Surrogate-model predictions

Compound & Space group & System & Theory & Migration barrier [eV] \\
\hline
polar orthorhombic HfO2 & Pca2_1 & boron–vacancy pair moving on the hafnium sublattice, net charge -5 & surrogate HSE & 2.41 \\